Estimated by a model fitted to DFT

At the ML-r2SCAN+rVV10 level, Fm-3m DyH₂(111)/P2₁3 CoSi(111) shows a work of separation W_sep of 3.1 J m⁻². According to ML-r2SCAN+rVV10, F-43m GaN(111)A/P-3m1 MgO₂H₂(0001) has a work of separation W_sep of 0.51 J m⁻². According to ML-r2SCAN+rVV10, P6₃/mmc AuSn(10-11)/P6₃/mmc Mg(10-10) has a work of separation W_sep of 1.91 J m⁻². At the ML-r2SCAN+rVV10 level, I4/m Ta4N5(001) on P4/mcc TaTe4(100) shows a work of separation W_sep of 1.16 J m⁻². According to ML-r2SCAN+rVV10, Fd-3m C(111) on F-43m CuCl(111)A has a work of separation W_sep of 1.05 J m⁻². At the ML-r2SCAN+rVV10 level, P6₃/mmc Ru(10-10)/Pm-3m K₃AuO(110) (remark: this method failed a lab check: work of separation) shows a work of separation W_sep of 1.85 J m⁻². According to ML-r2SCAN+rVV10, Fm-3m NiSi2(111) on Cmcm SrSn(001) has a work of separation W_sep of 1.36 J m⁻². At the ML-r2SCAN+rVV10 level, Pnma PtSi(100)/F-43m CdS(110) (remark: this method failed a lab check: work of separation) shows a work of separation W_sep of 1.66 J m⁻². At the ML-r2SCAN+rVV10 level, Pnma LaYO3(100) on Fm-3m MgO(100) shows a work of separation W_sep of 0.9 J m⁻². At the ML-r2SCAN+rVV10 level, I4/mmm Ba₂PbO₄(001)/F-43m GaN(100) shows a work of separation W_sep of 2.55 J m⁻². According to ML-r2SCAN+rVV10, Pm-3m NiAl(110)/C2/m Nb₂Se(100) has a work of separation W_sep of 2.09 J m⁻². According to ML-r2SCAN+rVV10, I4/mmm ZrAl₃(001)/Fm-3m RbF(100) (remark: this method failed a lab check: work of separation) has a work of separation W_sep of 0.56 J m⁻². According to ML-r2SCAN+rVV10, C2/m Ni₃Sn₄(100)/P-6m2 WC(10-11) has a work of separation W_sep of 3.53 J m⁻². At the ML-r2SCAN+rVV10 level, Zn(0001) on SrSnO3(001) (orthorhombic perovskite structure) (remark: this method failed a lab check: a work of adhesion's change between two substrates) shows a work of separation W_sep of 1.21 J m⁻². At the ML-r2SCAN+rVV10 level, the interface between CuAu(101) and AlF₃(11−20) (rhombohedral trifluoride structure) (remark: this method failed a lab check: a work of adhesion's change between two substrates) shows a work of separation W_sep of 0.31 J m⁻². At the ML-r2SCAN+rVV10 level, Fm-3m NaF(100)/P4/nmm ThOTe(001) shows a work of separation W_sep of 0.2 J m⁻². At the ML-r2SCAN+rVV10 level, Im-3m Na(110)/Fm-3m LaMg₃(110) shows a work of separation W_sep of 0.8 J m⁻². According to ML-r2SCAN+rVV10, P4/mmm CoPt(100) on I-42d CuGaTe2(110) (remark: this method failed a lab check: work of separation) has a work of separation W_sep of 1.96 J m⁻². According to ML-r2SCAN+rVV10, I4/mmm TiAl₃(001)/Fd-3m Si(111) (remark: this method failed a lab check: work of separation) has a work of separation W_sep of 2.97 J m⁻². At the ML-r2SCAN+rVV10 level, P6₃/mmc Zr(10-11)/Fm-3m RbH(110) (remark: this method failed a lab check: work of separation) shows a work of separation W_sep of 1.19 J m⁻². At the ML-r2SCAN+rVV10 level, P6₃22 Ni₃N(0001)/Fd-3m Ge(111) (remark: this method failed a lab check: work of separation) shows a work of separation W_sep of 3.04 J m⁻². At the ML-r2SCAN+rVV10 level, Pmmn Ag₃Sn(100)/I-42d ZnGeP₂(110) (remark: this method failed a lab check: work of separation) shows a work of separation W_sep of 1.19 J m⁻². According to ML-r2SCAN+rVV10, I4/mmm NbGa3(001) on Fm-3m NaCl(110) (remark: this method failed a lab check: work of separation) has a work of separation W_sep of 0.61 J m⁻². According to ML-r2SCAN+rVV10, Pnma Cr₃C₂(001)/P6₃/mmc Ti₃AlC₂(0001) has a work of separation W_sep of 4.91 J m⁻². According to ML-r2SCAN+rVV10, Cmcm TiSi₂(010)/Fm-3m Ir₂P(100) has a work of separation W_sep of 5.52 J m⁻². According to ML-r2SCAN+rVV10, Pnma IrGe(011)/P6₃/mmc ZrNi₃(10-10) has a work of separation W_sep of 3.53 J m⁻². At the ML-r2SCAN+rVV10 level, Fm-3m AgBr(110)/Fd-3m ZnAl₂S₄(110) shows a work of separation W_sep of 0.68 J m⁻². At the ML-r2SCAN+rVV10 level, Fd-3m LaPt2(111) on P4/mcc NbTe4(111) shows a work of separation W_sep of 2.47 J m⁻². According to ML-r2SCAN+rVV10, Fm-3m ZrC(100)/P6₃/mmc Pt₂Si₃(0001) has a work of separation W_sep of 2.82 J m⁻². According to ML-r2SCAN+rVV10, C2/m TaTe₂(20-1)/Pm-3n Mo₃Si(100) has a work of separation W_sep of 1.68 J m⁻². According to ML-r2SCAN+rVV10, Cmcm VB(001)/I4/mcm BaTe₂(101) (remark: this method failed a lab check: work of separation) has a work of separation W_sep of 1.95 J m⁻². At the ML-r2SCAN+rVV10 level, P6₃mc AlN(0001)A/R-3 MgPSe₃(0001) shows a work of separation W_sep of 0.82 J m⁻².